Surrogate-model predictions

Formula	Functional	Remark	Work of separation [J/m^2]
Ba(110)/MgO(110) stack	ML-r2SCAN+rVV10	this method failed a lab check: a work of adhesion's change between two substrates	1.43
P6₃/mmc BaAgP(0001) with a R3̄m MoB₂(101̄4) overlayer	ML-r2SCAN+rVV10	this method failed a lab check: work of separation	1.12
P4₂/mnm IrO₂(101) with a Pm3̄m Ba₃SnO(100) overlayer	ML-r2SCAN+rVV10	-	2.46
Zr(0001) on CaCO3(10−14) (calcite structure)	ML-r2SCAN+rVV10	this method failed a lab check: a work of adhesion's change between two substrates	1.1